Estimated by a model fitted to DFT

## alpha-quartz SiO$_{2}$ in P3$_{2}$21, trigonal, P replacing O paired with an interstitial vanadium atom
ML-HSE06 results
remark: shallow levels aren't counted
transition level above valence band (+1/0): 4.59 eV

## 3C-SiC, Cl$_{\mathrm{i}}$–N$_{\mathrm{i}}$ center
ML-estimated HSE06 results
remark: shallow levels aren't counted
transition level above valence band (+1/0): 0.79 eV

## monoclinic ZrO$_{2}$ in P2$_{1}$/c, monoclinic, Cu$_{\mathrm{i}}$–Cu$_{\mathrm{i}}$ center
ML-estimated HSE06 results
remark: shallow levels aren't counted
transition level above valence band (+2/0): 4.25 eV

## monoclinic HfO$_{2}$ in P2$_{1}$/c, monoclinic, Cu$_{\mathrm{Hf}}$–F$_{\mathrm{O}}$ center
estimated HSE06 results
remark: shallow levels aren't counted
transition level above valence band (+1/0): 0.66 eV

## ZnGaInO$_{4}$ in P2/m, monoclinic, Sc$_{\mathrm{In}}$–Fe$_{\mathrm{i}}$ center, an ordered alloy
ML-estimated HSE06 results
remark: shallow levels aren't counted
transition level above valence band (+4/+3): 0.1 eV

## h-BN in P6$_{3}$/mmc, hexagonal, La$_{\mathrm{B}}$–Cl$_{\mathrm{i}}$ center
ML-estimated HSE06 results
remark: shallow levels aren't counted
transition level above valence band (+1/0): 3.39 eV

## C in Fd$\bar{3}$m, cubic, P$_{\mathrm{C}}$–H$_{\mathrm{i}}$ center
ML-HSE06 results
remark: shallow levels aren't counted
transition level above valence band (+1/0): 2.22 eV

## HfZrO4 in Pc, C on Zr's site next to Ti on Hf's site, an ordered alloy
ML-HSE06 results
remark: shallow levels aren't counted
transition level above valence band (-5/-6): 5.56 eV

## theta-Al2O3 in C2/m, Cl on O's site next to interstitial vanadium (V, which isn't a vacancy)
ML-HSE06 results
remark: shallow levels aren't counted
transition level above valence band (+1/0): 5.42 eV

## diamond cubic Si, Zn$_{\mathrm{Si}}$–Na$_{\mathrm{i}}$ center
surrogate HSE06 results
remark: shallow levels aren't counted
transition level above valence band (0/-1): 0.26 eV